Surrogate-model predictions

GaSb (F-43m), Hf migration by the interstitial mechanism, zinc-blende, charge +1
functional: ML-predicted r2SCAN
migration barrier: 1.55 eV

carborundum (F4̄3m, cubic), migration of the Cd_Si–V_Si pair, 3C, +2 charge state
functional: estimated r2SCAN
migration barrier: 5.09 eV

tungsten(IV) sulfide (P6₃/mmc, hexagonal), migration of the Mo interstitial, bulk 2H, +2 charge state
functional: surrogate r2SCAN
migration barrier: 1.18 eV

tungsten(IV) selenide (P6₃/mmc, hexagonal), migration of the Ge interstitial, bulk 2H, neutral
functional: ML-r2SCAN
migration barrier: 1.05 eV

GeO2 (P3121), C migration by the vacancy mechanism, α-quartz, on O's site, paired with a vacancy of O, charge -2
functional: ML-r2SCAN
migration barrier: 3.39 eV

ZnO (P63mc), Ge migration by the vacancy mechanism, wurtzite, on Zn's site, paired with a vacancy of Zn, charge 0
functional: estimated r2SCAN
migration barrier: 1.7 eV

magnesium monoxide (Fm3̄m, cubic), migration of the Mn_Mg–V_Mg pair, rock-salt, -1 charge state
functional: ML-estimated r2SCAN
migration barrier: 2.21 eV

Ga2O3 (C2/m), N migration by the interstitial mechanism, β-phase, charge -1
functional: estimated HSE06
migration barrier: 1.46 eV

zinc telluride (F4̄3m, cubic), migration of the Hf interstitial, zinc-blende, +3 charge state
functional: estimated r2SCAN
migration barrier: 1.6 eV

aluminum(III) oxide (R3̄c, rhombohedral), migration of the Na_Al–V_Al pair, corundum, -5 charge state
functional: ML-estimated HSE06
migration barrier: 2.41 eV

lanthanum aluminium oxide (R3̄c, rhombohedral), migration of the Ta interstitial, rhombohedral, +3 charge state
functional: ML-predicted r2SCAN
migration barrier: 1.99 eV

yttrium aluminium garnet (Ia3̄d, cubic), migration of the S interstitial, garnet, neutral
functional: ML-predicted HSE06
migration barrier: 0.92 eV